# Approximate values from a learned model for possibly hypothetical materials

crystal & space group & method & largest longitudinal d [pC/N] \\
\hline
In7S10 & R32 & ML-r²SCAN & 7.9 \\
Ca2YO3F & Cmc21 & ML-r²SCAN & 11.5 \\